Machine-learning estimates, not calculations

crystal & space group & system & functional & remark & result \\
\hline
polar orthorhombic HfO2 & Pca21 & nearest-neighbour pair of Zr substituting for Hf and substitutional Mo on the Hf site & estimated HSE06 & - & binding energy (positive if they attract) (Fermi level at the host's own trapped hole's level) 0 eV \\
silicon & - & complex of molybdenum replacing a silicon atom and a sulfur atom occupying a silicon site & ML-estimated HSE06 & shallow levels aren't counted & thermodynamic +1/0 level above the valence band 0.86 eV \\
θ-Al2O3 & - & Be_Al substitution next to a P_Al substitution & ML-predicted HSE06 & - & binding energy for Be_Al(-1) + P_Al(+2) → Be_Al–P_Al(+1) 1.2 eV \\
4H-SiC & P63mc & Mg at a Si site paired with a K interstitial & estimated HSE06 & shallow levels aren't counted & transition level above valence band (0/-1) 0.75 eV \\
monoclinic ZrO2 & - & iron interstitial beside nitrogen on the oxygen site & ML-estimated HSE06 & shallow levels aren't counted & transition level above valence band (+1/0) 2.95 eV \\
bixbyite Y2O3 & - & Mo occupying one Y site in the first coordination shell of a single Cu interstitial & ML-HSE06 & - & pair binding energy at total charge +1 0.66 eV \\
wurtzite ZnO & - & Ga occupying one Zn site as a nearest neighbour of one Ge atom in place of a host Zn atom & surrogate HSE06 & - & binding energy (positive if they attract) (Ga_Zn(+1) + Ge_Zn(+2) → Ga_Zn–Ge_Zn(+3)) -0.94 eV \\
HfSiO4 & I41/amd & Al substituting for Hf in the first coordination shell of Nb on the Si sublattice & estimated HSE06 & - & binding energy (positive if they attract) (between neutral defects) 4.69 eV \\
β-Ga2O3 & - & interstitial Ga atom paired with C substituting for Ga at nearest-neighbour distance & ML-HSE06 & - & neutral-state association energy 3.3 eV \\